Surrogate-model predictions for known or invented materials (not first-principles results):

[ML-DFT-r2SCAN] Br4 C1 Cl6 Mg3 Na5 [Pnma, #62]: c-axis hole effective mass = 10.3 mₑ